Estimated by a model fitted to DFT

Q: What does ML-r2SCAN+rVV10 give for monoclinic Gd3BiO3(100) on tetragonal NdOCl(001)?
A: The work of separation W_sep is 0.73 J m⁻².

Task: estimate the ML-r2SCAN+rVV10 result for cubic LiGa(100) on cubic Ca3SnO(100) (remark: this method failed a lab check: work of separation).
Answer: work of separation W_sep 1 J m⁻²

Task: estimate the ML-r2SCAN+rVV10 result for hexagonal Ta3AlC2(0001) on tetragonal FePt(001).
Answer: work of separation W_sep 5.99 J m⁻²

Q: What does ML-r2SCAN+rVV10 give for the interface between Ba(110) and B-ended ScB2(11−21) (aluminium diboride structure) (remark: this method has passed no lab check, and failed one on pairs that react)?
A: The work of separation W_sep is 2.31 J m⁻².